Estimated by a model fitted to DFT

| Formula | Space group | Case | Method | Remark | Result |
|---|---|---|---|---|---|
| Ge-I | - | Bi_{Ge}–Te_{Ge} center | ML-DFT-HSE06 | shallow levels aren't counted | E(+3/+1) - E_VBM 0.24 eV |
| zinc-blende InP | - | Al_{In}–Nᵢ center | ML-predicted DFT-HSE06 | shallow levels aren't counted | E(0/-1) - E_VBM 0.92 eV |
| diamond cubic Si | Fd3̄m | Au_{Si}–Sn_{Si} center | ML-DFT-HSE06 | shallow levels aren't counted | E(0/-1) - E_VBM 0.67 eV |
| cubic CaF₂ | - | C_{Ca}–Nᵢ center | ML-predicted DFT-HSE06 | shallow levels aren't counted | E(+5/+4) - E_VBM 0.67 eV |